Properties predicted by machine learning for possibly hypothetical materials.

compound  symmetry  method  CB spin splitting [meV]
tetragonal HgIn2S4  I-42m  ML-r2SCAN + spin-orbit coupling  0.0
monoclinic CKO2  P2_1/c  ML-r2SCAN + spin-orbit coupling  0.0
hexagonal AcHSe  P6_3/mmc  ML-r2SCAN + spin-orbit coupling  0.0
monoclinic FMoO4Tl  C2/m  ML-r2SCAN + spin-orbit coupling  0.0